These calculated values have been blurred a little, so none is exact

Calculations on Ga_Si-Cl_C in 4H-SiC with approximate HSE06 yield a pair binding energy (positive if bound) for Cl_C^0 + Ga_Si^1- → (Cl_C-Ga_Si)^1- of 1 eV.

With approximate HSE06, we obtain for V_Te-P_Te in ZnTe (remark: the host may rearrange around P_Te–v_Te(-1); P_Te–v_Te can rearrange into a lower defect; v_Te can rearrange into a lower defect) a pair binding energy (positive if bound) for P_Te^1- + V_Te^0 → (P_Te-V_Te)^1- of 0.03 eV.

Calculations on V_N-C_N in β-Si3N4 (No. 176) with approximate HSE06 yield a pair binding energy (positive if bound) for neutral pair from neutral constituents of 1.9 eV.

With approximate HSE06, we obtain for V_Al-Hf_Al in rhombohedral LaAlO3 (No. 167) (remark: the host may rearrange around Hf_Al–v_Al(+1)) a pair binding energy (positive if bound) for Hf_Al^1+ + V_Al^0 → (Hf_Al-V_Al)^1+ of -0.2 eV.

Calculations on N on S's site next to Se on S's site in 2H-MoS2 (P63/mmc) with approximate HSE06 yield a pair binding energy (positive if bound) for E_F at the VBM of -0.18 eV.

With approximate HSE06, we obtain for Te on As's site next to Te on As's site in zinc-blende GaAs (F-43m) a pair binding energy (positive if bound) for E_F at the CBM of -0.56 eV.

With approximate HSE06, we obtain for H_i-Zn_Al in AlN a pair binding energy (positive if bound) for Zn_Al^1- + H_i^1+ → (Zn_Al-H_i)^0 of 1.31 eV.

With approximate HSE06, we obtain for H_i-In_Si in Si a pair binding energy (positive if bound) for E_F at midgap of 1.13 eV.

With approximate HSE06, we obtain for Ti_Mg-N_O in MgO a pair binding energy (positive if bound) for N_O^1- + Ti_Mg^1+ → (N_O-Ti_Mg)^0 of 1.51 eV.

With approximate HSE06, we obtain for a vacancy of Sn next to interstitial H in rutile SnO2 (P42/mnm) (remark: v_Sn–H_i can rearrange into a lower defect; v_Sn(-4) may not be converged; v_Sn can rearrange into a lower defect) a pair binding energy (positive if bound) for E_F at the CBM of 3.46 eV.

With approximate HSE06, we obtain for F_O-B_Si in hafnon (HfSiO4) (remark: the host may rearrange around F_O(-1)) a pair binding energy (positive if bound) for B_Si^1- + F_O^1- → (B_Si-F_O)^2- of -0.69 eV.

With approximate HSE06, we obtain for Al on Y's site next to Al on Y's site in cubic Y2O3 (Ia-3) (remark: the host may rearrange around Al_Y–Al_Y(+2)) a pair binding energy (positive if bound) for Al_Y^1+ + Al_Y^1+ → (Al_Y-Al_Y)^2+ of 1.04 eV.